melt-quenched amorphous Sb₅₅Ge₁₆Te₁₄As₁₅ by ML-r2SCAN with HSE06's shift (remark: a learned potential made the glass; this method failed a lab check) => estimated Tauc bandgap E_g 0.27 eV
melt-quenched amorphous Ta₃₅Se₅₀Te₁₅ by ML-r2SCAN with HSE06's shift (remark: a learned potential made the glass; this method failed a lab check) => estimated Tauc bandgap E_g 1.83 eV
melt-quenched amorphous 51Ta₂O₅-49Bi₂O₃ (mol%) by ML-r2SCAN with HSE06's shift (remark: a learned potential made the glass; this method failed a lab check) => estimated Tauc bandgap E_g 3.98 eV
melt-quenched amorphous 70.1ZrO₂-29.9Ta₂O₅ (mol%) by ML-r2SCAN with HSE06's shift (remark: a learned potential made the glass; this method failed a lab check) => estimated Tauc bandgap E_g 4.80 eV
melt-quenched amorphous 48.6ZrO₂-30.3TiO₂-8.1La₂O₃-13SiO₂ (mol%) by ML-r2SCAN with HSE06's shift (remark: a learned potential made the glass; this method failed a lab check) => estimated Tauc bandgap E_g 4.49 eV
melt-quenched amorphous 68.4CaO-31.6Nb₂O₅ (mol%) by ML-r2SCAN with HSE06's shift (remark: a learned potential made the glass; this method failed a lab check) => estimated Tauc bandgap E_g 4.70 eV
melt-quenched amorphous Ti₃₃In₁₇Se₅₀ by ML-r2SCAN with HSE06's shift (remark: a learned potential made the glass; this method failed a lab check) => estimated Tauc bandgap E_g 1.75 eV
melt-quenched amorphous 47.1Ta₂O₅-52.9GeO₂ (mol%) by ML-r2SCAN with HSE06's shift (remark: a learned potential made the glass; this method failed a lab check) => estimated Tauc bandgap E_g 4.92 eV